crystal	space group	theory	result
Rb3Li2LaNp2Sb2Te10	C2/m	ML-r2SCAN+rVV10	effective mass of a hole (m*h) 2.56 m₀
Cs2IF	P312	ML-r2SCAN+rVV10	effective mass of a hole (m*h) 4.9 m₀
KCsHfO3	P21/m	ML-r²SCAN	effective mass of a hole (m*h) 4.7 m₀
LuPO4	P6222	ML-r²SCAN	effective mass of a hole (m*h) 3.6 m₀
Ge2IF3	C2/m	ML-r2SCAN+rVV10	effective mass of a hole (m*h) 1.14 m₀
SrCuSbS3	P21/m	ML-r2SCAN+rVV10	effective mass of a hole (m*h) 1.83 m₀
PbAc2I2	P-3m1	ML-r2SCAN+rVV10	effective mass of a hole (m*h) 1.27 m₀
Cs2MgI2Cl2	I4/mmm	ML-r2SCAN+rVV10	effective mass of a hole (m*h) 2.25 m₀
InBi3Sb4O16	I-4m2	ML-r²SCAN	effective mass of a hole (m*h) 2.09 m₀
BaHf4Sb3P3O24	Pm	ML-r²SCAN	effective mass of a hole (m*h) 8.8 m₀
Li2MgMnV2O8	P-3	ML-r2SCAN+U	effective mass of a hole (m*h) 11.8 m₀
Tl2UO6	P321	ML-r2SCAN+rVV10	effective mass of a hole (m*h) 2.48 m₀
CrB2O4	Imm2	ML-r2SCAN+U	effective mass of a hole (m*h) 7.7 m₀
Al4SnO8	C2/m	ML-r²SCAN	effective mass of a hole (m*h) 4.6 m₀
SrAs4P2Pd3Pb2O21	P-1	ML-r²SCAN	effective mass of a hole (m*h) 8.6 m₀
Ca3H3Se2SI3	P-1	ML-r2SCAN+rVV10	effective mass of a hole (m*h) 2.30 m₀
(C2H6TeSe)(CH2Br2)	P-1	ML-r2SCAN+rVV10	effective mass of a hole (m*h) 2.96 m₀
Hg3VO2F6	C2/m	ML-r2SCAN+U	effective mass of a hole (m*h) 10.1 m₀
Rh2Ge3Te3	R-3	ML-r²SCAN	effective mass of a hole (m*h) 0.168 m₀
La6Y2Si6S3O21	Fmm2	ML-r²SCAN	effective mass of a hole (m*h) 3.5 m₀
YCu2ScO2Se2	P4mm	ML-r²SCAN	effective mass of a hole (m*h) 0.86 m₀
C32H36Fe2Cl2CrN2S2	P-1	ML-r2SCAN+rVV10	effective mass of a hole (m*h) 38 m₀
MgCaSe2	P21/m	ML-r2SCAN+rVV10	effective mass of a hole (m*h) 0.78 m₀
LiScSeS	Cc	ML-r²SCAN	effective mass of a hole (m*h) 0.59 m₀
Y4Al6O15	C2/c	ML-r²SCAN	effective mass of a hole (m*h) 6.8 m₀
RbInW2O8	Pnma	ML-r²SCAN	effective mass of a hole (m*h) 6.7 m₀
barite (BaSO4)	-	ML-r²SCAN	effective mass of a hole (m*h) 6.2 m₀
Lu3NbO7	C2221	ML-r²SCAN	effective mass of a hole (m*h) 1.90 m₀
Mg2Be2TeSeS2	P1	ML-r2SCAN+rVV10, averaged at 300 K	⟨mh*⟩ 0.83 m₀
CuInHfTeS2	P1	ML-r²SCAN	effective mass of a hole (m*h) 0.59 m₀
Cl	Cmce	ML-r2SCAN+rVV10	effective mass of a hole (m*h) 2.65 m₀
ZnInNS	Pmn21	ML-r²SCAN	effective mass of a hole (m*h) 0.73 m₀